## Al0.67N0.33 glass (2.422 g/cc)
ML-r²SCAN+rVV10 results
remark: a learned potential made the glass
Young's modulus: 178 GPa

## non-crystalline Fe0.59B0.18Co0.16Zr0.07
ML-DFT-r2SCAN results
remark: a learned potential made the glass; the modulus is about 15% above a fully relaxed glass's
Young's modulus: 161 GPa

## amorphous Zn78W15Ge7 oxide
ML-r²SCAN+rVV10 results
remark: a learned potential made the glass
Young's modulus: 76 GPa

## Si0.71Zr0.29Ox glass
ML-r²SCAN+rVV10 results
remark: a learned potential made the glass
Young's modulus: 70 GPa

## amorphous Hf71Si23Lu6 oxide
ML-r²SCAN+rVV10 results
remark: a learned potential made the glass
Young's modulus: 124 GPa

## amorphous Y86W14 oxide
ML-r²SCAN+rVV10 results
remark: a learned potential made the glass
Young's modulus: 104 GPa

## boron-hydrogen glass (81 at.% B and 19 at.% H, 2.384 g/cc)
ML-r²SCAN+rVV10 results
remark: a learned potential made the glass
Young's modulus: 371 GPa

## Si0.7Al0.18Zn0.12O1.79 glass
ML-r²SCAN+rVV10 results
remark: a learned potential made the glass
Young's modulus: 70 GPa

## silicon strontium boron oxynitride glass (Sr/(Si+Sr+B) = 0.26, B/(Si+Sr+B) = 0.25, N/(N+O) = 0.47)
ML-r²SCAN+rVV10 results
remark: a learned potential made the glass
Young's modulus: 84 GPa

## amorphous Fe52B24Y24
ML-DFT-r2SCAN results
remark: a learned potential made the glass; the modulus is about 15% above a fully relaxed glass's
Young's modulus: 97 GPa

## amorphous Ge31Se59Si10
ML-r²SCAN+rVV10 results
remark: a learned potential made the glass
Young's modulus: 20 GPa

## amorphous Ta64H36 at 1.748 g/cm³
ML-r²SCAN+rVV10 results
remark: a learned potential made the glass
Young's modulus: 143 GPa

## amorphous Sc64Sb18Lu18
ML-r²SCAN+rVV10 results
remark: a learned potential made the glass
Young's modulus: 65 GPa

## W0.48Si0.45Ta0.07 glass
ML-DFT-r2SCAN results
remark: a learned potential made the glass; the modulus is about 15% above a fully relaxed glass's
Young's modulus: 217 GPa

## Pb0.62B0.23Ge0.15O1.27 glass
ML-r²SCAN+rVV10 results
remark: a learned potential made the glass
Young's modulus: 34 GPa

## amorphous As50Te31Se19
ML-r²SCAN+rVV10 results
remark: a learned potential made the glass
Young's modulus: 19 GPa

## Al0.65Se0.31Zr0.04 glass
ML-r²SCAN+rVV10 results
remark: a learned potential made the glass
Young's modulus: 66 GPa

## Ti0.56Si0.31N0.13 glass (2.835 g/cc)
ML-r²SCAN+rVV10 results
remark: a learned potential made the glass
Young's modulus: 210 GPa

## Te0.6Ge0.33Sb0.07 glass
ML-r²SCAN+rVV10 results
remark: a learned potential made the glass
Young's modulus: 24 GPa

## Ti0.51Hf0.49Ox glass
ML-r²SCAN+rVV10 results
remark: a learned potential made the glass
Young's modulus: 136 GPa

## P0.91Y0.09O2.41 glass
ML-r²SCAN+rVV10 results
remark: a learned potential made the glass
Young's modulus: 56 GPa

## amorphous Ir73Fe22Si5
ML-DFT-r2SCAN results
remark: a learned potential made the glass; the modulus is about 15% above a fully relaxed glass's
Young's modulus: 171 GPa

## Ga0.45Sn0.42Zn0.13O1.65 glass
ML-r²SCAN+rVV10 results
remark: a learned potential made the glass
Young's modulus: 124 GPa

## Al0.5Hf0.32Si0.18O1.75 glass
ML-r²SCAN+rVV10 results
remark: a learned potential made the glass
Young's modulus: 133 GPa

## Te0.57Pb0.26As0.17 glass
ML-r²SCAN+rVV10 results
remark: a learned potential made the glass
Young's modulus: 21 GPa

## Al0.47Si0.34Hf0.13Sr0.06O1.71 glass
ML-r²SCAN+rVV10 results
remark: a learned potential made the glass
Young's modulus: 102 GPa

## amorphous Zr65La22Si13 oxynitride with 5% N
ML-r²SCAN+rVV10 results
remark: a learned potential made the glass
Young's modulus: 113 GPa

## Mg0.59Al0.41O1.2 glass
ML-r²SCAN+rVV10 results
remark: a learned potential made the glass
Young's modulus: 131 GPa

## amorphous Mo64Y30Si6 oxide
ML-r²SCAN+rVV10 results
remark: a learned potential made the glass
Young's modulus: 57 GPa

## silicon boron oxynitride glass (B/(Si+B) = 0.33, N/(N+O) = 0.12)
ML-r²SCAN+rVV10 results
remark: a learned potential made the glass
Young's modulus: 62 GPa

## carbon-hydrogen glass (77 at.% C and 23 at.% H, 2.854 g/cc)
ML-r²SCAN+rVV10 results
remark: a learned potential made the glass
Young's modulus: 597 GPa

## Al0.87Nb0.13O1.63 glass
ML-r²SCAN+rVV10 results
remark: a learned potential made the glass
Young's modulus: 153 GPa